{"compound": "MnW on amorphous HfO2", "method": "ML-r²SCAN", "remark": "a learned potential made the glass; this method failed a lab check", "metal gate effective work function [eV]": 3.96}
{"compound": "crystalline VC–a-HfO2 interface, interfacial oxygen 7 nm⁻²", "method": "ML-r²SCAN", "remark": "a learned potential made the glass; this method failed a lab check", "metal gate effective work function [eV]": 4.42}
{"compound": "crystalline W3Ta–a-ZrO2 interface", "method": "ML-r²SCAN", "remark": "a learned potential made the glass; this method failed a lab check", "metal gate effective work function [eV]": 3.90}
{"compound": "largely disordered Mg3Nb–a-ZrO2 interface", "method": "ML-r²SCAN", "remark": "a learned potential made the glass; this method failed a lab check", "metal gate effective work function [eV]": 3.51}
{"compound": "NiIr–a-Al2O3 interface, interfacial oxygen 2 nm⁻²", "method": "ML-r²SCAN", "remark": "a learned potential made the glass; this method failed a lab check", "metal gate effective work function [eV]": 5.09}
{"compound": "BaMn–a-HfO2 interface", "method": "ML-r²SCAN", "remark": "a learned potential made the glass; this method failed a lab check", "metal gate effective work function [eV]": 3.27}
{"compound": "crystalline Ti3Ag on amorphous ZrO2 with 2 O/nm² between them", "method": "ML-r²SCAN", "remark": "a learned potential made the glass; this method failed a lab check", "metal gate effective work function [eV]": 3.58}
{"compound": "crystalline WZrC2–a-SiO2 interface", "method": "ML-r²SCAN", "remark": "a learned potential made the glass; this method failed a lab check", "metal gate effective work function [eV]": 3.90}
{"compound": "crystalline W3TaC4 on amorphous ZrO2 with 4.5 O/nm² between them", "method": "ML-r²SCAN", "remark": "a learned potential made the glass; this method failed a lab check", "metal gate effective work function [eV]": 4.11}
{"compound": "Rh3Ti–a-SiO2 interface", "method": "ML-r²SCAN", "remark": "a learned potential made the glass; this method failed a lab check", "metal gate effective work function [eV]": 4.42}
{"compound": "crystalline CuTiN2–a-Al2O3 interface, interfacial oxygen 7 nm⁻²", "method": "ML-r²SCAN", "remark": "a learned potential made the glass; this method failed a lab check", "metal gate effective work function [eV]": 5.60}
{"compound": "largely disordered BaTa–a-HfO2 interface", "method": "ML-r²SCAN", "remark": "a learned potential made the glass; this method failed a lab check", "metal gate effective work function [eV]": 3.26}
{"compound": "Au3Sr–a-HfO2 interface", "method": "ML-r²SCAN", "remark": "a learned potential made the glass; this method failed a lab check", "metal gate effective work function [eV]": 3.58}
{"compound": "Cu3Nb–a-Al2O3 interface", "method": "ML-r²SCAN", "remark": "a learned potential made the glass; this method failed a lab check", "metal gate effective work function [eV]": 4.02}
{"compound": "Ti3Ta–a-HfO2 interface, interfacial oxygen 4.5 nm⁻²", "method": "ML-r²SCAN", "remark": "a learned potential made the glass; this method failed a lab check", "metal gate effective work function [eV]": 3.68}
{"compound": "PtSi3 on amorphous Al2O3", "method": "ML-r²SCAN", "remark": "a learned potential made the glass; this method failed a lab check", "metal gate effective work function [eV]": 4.11}